According to ML-r2SCAN+rVV10, Ba3IrO [Cmcm] has an enthalpy of formation of -1.1 eV/atom.
According to ML-r2SCAN+U, FeNbO₂F₄ [P6₃22] has an enthalpy of formation of -2.9 eV/atom.
According to ML-r2SCAN, Pd₆Au₅As [Cmmm] has an enthalpy of formation of -0.2 eV/atom.
At the ML-r2SCAN+U level, Ba₂V₃O₈ [C2/m] shows an enthalpy of formation of -2.8 eV/atom.
According to ML-r2SCAN, GeYSi₃ [Cmcm] has an enthalpy of formation of -0.3 eV/atom.
According to ML-r2SCAN, Ce₄Hf₄Zn₆Cu₃Ir [Fmmm] has an enthalpy of formation of -0.3 eV/atom.
At the ML-r2SCAN level, Sr₂NiGe₃ [P6/mmm] shows an enthalpy of formation of -0.6 eV/atom.
At the ML-r2SCAN+rVV10 level, SrCa₆LaNi₄ [Cmmm] shows an enthalpy of formation of 0.0 eV/atom.
According to ML-r2SCAN, Sr₂Cu₄ZnB₃ [P4̄m2] has an enthalpy of formation of 0.0 eV/atom.
According to ML-r2SCAN, LaGa₃B₄O₁₁F₂ [C2/c] has an enthalpy of formation of -2.7 eV/atom.
At the ML-r2SCAN+rVV10 level, Cs2Pb2O3 [I213] shows an enthalpy of formation of -1.4 eV/atom.
At the ML-r2SCAN level, Mg₃Sc₁₈As₄N₈ [I4/mmm] shows an enthalpy of formation of -1.4 eV/atom.